crystal  space group  method  estimated band gap [eV]
Ga2MoP2Se4S6  P3, no. 143  ML-DD-RSH-CAM with spin-orbit coupling  1.83
C11H17NO  C2, no. 5  ML-HSE06  5.31
ordered BiAs0.5P0.5  Cm, no. 8  ML-HSE06  0.00
Ag2NbO3  P-1, no. 2  ML-HSE06  0.00
CaB2TeO6  P-31c, no. 163  ML-HSE06  4.07
Gd15AlBi16O48  R3  ML-HSE06  3.92
ordered La2Si0.25Ge0.75PdO6  P1, no. 1  ML-DD-r2SCANH with spin-orbit coupling  3.15
Ba2CrO3F  P4/nmm, no. 129  ML-HSE06  3.81
Ruddlesden–Popper Sr3Sn2O7  Cmc2_1, no. 36  ML-HSE06  4.14
K4ZnTcTe2O11  P-3, no. 147  ML-DD-r2SCANH with spin-orbit coupling  3.76
TlY4In6SbS18  Pm, no. 6  ML-HSE06+D3  2.21
Sr3BiO5  P-1, no. 2  ML-DD-r2SCANH with spin-orbit coupling  2.18